ML-r²SCAN+rVV10 predicts that hexagonal NdGa$_{2}$(0001)/trigonal GaPO$_{4}$(10$\bar{1}$2), coincidence cell 2 (remark: this method failed a lab check) has a work of separation of 3.09 J/m².
ML-r²SCAN+rVV10 gives Fm-3m Au(111) on P42/mnm SnO2(100) (remark: this method failed a lab check) a work of separation of 0.74 J/m².